Learned estimates of DFT results (not first-principles results):

amorphous Bi44Al40Hf16 oxide by ML-r2SCAN with HSE06's shift (remark: a learned potential made the glass; this method failed a lab check) => estimated optical band gap Eg from the Tauc plot 3.7 eV
Ga5C3N (P6_3mc, #186), Ga interstitial migration, ion charge: 3, path: the easiest by ML-HSE06 on a learned potential's paths => activation barrier for hopping 0.7 eV
Ti7GeO16 (Cm, #8) by ML-r²SCAN => electron effective mass 2.5 m0
Ag2ZnGeSe3S(001) (Cm, #8) by ML-r²SCAN => E_surf 0.3 J m-2
NdSBr (P2_1/c, #14) by ML-r2SCAN+rVV10 => electron effective mass 1.1 m0
KLiH12C6O5 (P2_1, #4) by ML-r2SCAN+rVV10 => electron effective mass 3 m0
BP(110) contacted by HfGa3 by ML-r²SCAN => interfacial energy γ 1.6 J m-2
calcium titanium bismuth niobium oxide glass (Ti/(Ca+Ti+Bi+Nb) = 0.21, Bi/(Ca+Ti+Bi+Nb) = 0.19, Nb/(Ca+Ti+Bi+Nb) = 0.08) by ML-r2SCAN+rVV10 (remark: a learned potential made the glass) => density ρ 4.7 g/cm^3
Ho10Hf4Ti6O35 (Fd-3m) by ML-r²SCAN => electronic dielectric permittivity εel (r2SCAN meta-GGA) 4.9
C5H6N4OS (C2/c, #15) by ML-r²SCAN => bulk modulus B0 14 GPa
CuAu(001) [P4/mmm]/KCuO2(010) [Cmcm] by ML-r2SCAN+rVV10 with HSE06 band edges (remark: this method failed a lab check) => Ec − EF at the interface 1.0 eV
LaMg2TaN4 (Pmn21) by ML-r²SCAN => static relative permittivity 13
NaMg2Ag2BiO6(133) (Fddd, #70), from the bulk band edges by ML-HSE06 => IP 5.7 eV
CeHf3N4 (R-3m), neutral N vacancy, N-rich by ML-r²SCAN => energy of formation 3.8 eV
Yb2Ce3Y2Hf3N12 (R-3c) by ML-r²SCAN => electron effective mass 19 m0
Si2SnGeB4N8 (P-1) by an ML model of an optimally tuned hybrid with spin-orbit coupling => estimated electronic band gap 2.5 eV